Machine-learning estimates, not calculations

Task: estimate the ML-estimated r2SCAN+rVV10 result for the orthorhombic ruthenium diboride (110)/tetragonal Ga2AsP(112) [zincblende (110)] interface (remark: this method failed a lab check: work of separation).
Answer: work per unit area to separate the interface into two free surfaces 2.12 J/m2

Task: estimate the ML-estimated r2SCAN+rVV10 result for the β-BaCu4S3(010)/cubic lithium bromide (100) interface.
Answer: work per unit area to separate the interface into two free surfaces 0.38 J/m2

Q: What does ML-estimated r2SCAN+rVV10 give for Fd-3m Ca2Ta2O7(100) on P-421m AgYTe2(001)?
A: The work per unit area to separate the interface into two free surfaces is 1.63 J/m2.

Q: What does ML-estimated r2SCAN+rVV10 give for the WC-type zirconium monotelluride (11-20)/cubic V3Ge(111) interface?
A: The work per unit area to separate the interface into two free surfaces is 2.69 J/m2.

Task: estimate the ML-estimated r2SCAN+rVV10 result for the cubic yttrium dihydride (110)/rhombohedral gallium fluoride (01-12) interface (remark: this method failed a lab check: work of separation).
Answer: work per unit area to separate the interface into two free surfaces 2.8 J/m2

Q: What does ML-estimated r2SCAN+rVV10 give for the cubic Laves phase PrPt2(110)/half-Heusler yttrium platinum antimonide (110) interface (remark: this method failed a lab check: work of separation)?
A: The work per unit area to separate the interface into two free surfaces is 2.44 J/m2.

Q: What does ML-estimated r2SCAN+rVV10 give for the tetragonal Zr3Te(110)/L10 NbIr(100) interface?
A: The work per unit area to separate the interface into two free surfaces is 5.75 J/m2.

Task: estimate the ML-estimated r2SCAN+rVV10 result for P63/mmc Tc(0001) on P6/mmm BaAg5(0001).
Answer: work per unit area to separate the interface into two free surfaces 2.63 J/m2

Task: estimate the ML-estimated r2SCAN+rVV10 result for the B2 ErMg(100)/hexagonal zinc oxide (10-10) interface (remark: this method failed a lab check: work of separation).
Answer: work per unit area to separate the interface into two free surfaces 2.97 J/m2

Task: estimate the ML-estimated r2SCAN+rVV10 result for the orthorhombic calcium chloride (010)/rhombohedral NaRhO2(10-14) interface.
Answer: work per unit area to separate the interface into two free surfaces 0.79 J/m2

Task: estimate the ML-estimated r2SCAN+rVV10 result for the orthorhombic perovskite sodium magnesium fluoride (101)/hexagonal gallium nitride (11-20) interface.
Answer: work per unit area to separate the interface into two free surfaces 1.52 J/m2

Task: estimate the ML-estimated r2SCAN+rVV10 result for the zirconia(001) (baddeleyite structure)–zirconium(0001) interface (remark: this method failed a lab check: a work of adhesion's change between two substrates).
Answer: reversible work per unit area to separate the interface into two free surfaces 2.73 J/m2